Machine-learning estimates, not calculations

- cubic LaMg(100)/cubic ZrRh₃(111) stack: ML-estimated r²SCAN+rVV10 W_sep 3.27 J/m2
- Fm-3m CoSi2(111) on P42/mnm TaO2(100): ML-estimated r²SCAN+rVV10 W_sep 1.32 J/m2
- Im-3m Ta(110) on P-3m1 Zr5Te6(10-10): ML-estimated r²SCAN+rVV10 W_sep 2.72 J/m2
- P4/mmm FePt(100) on Cmc21 SrBi2Ta2O9(100): ML-estimated r²SCAN+rVV10 (remark: this method failed a lab check: work of separation) W_sep 2.32 J/m2
- cubic LaNi₂(110)/rhombohedral B(112̄0) stack: ML-estimated r²SCAN+rVV10 (remark: this method failed a lab check: work of separation) W_sep 4.22 J/m2
- bcc Mo(110)/orthorhombic Zr₃AlN(021) stack: ML-estimated r²SCAN+rVV10 W_sep 4.31 J/m2
- orthorhombic Pt₃Ge₂(101)/trigonal Tm₂O₂S(011̄1) stack: ML-estimated r²SCAN+rVV10 (remark: this method failed a lab check: work of separation) W_sep 1.06 J/m2
- tetragonal Ba₂CaWO₆(110)/rock-salt LiF(100) stack: ML-estimated r²SCAN+rVV10 W_sep 0.62 J/m2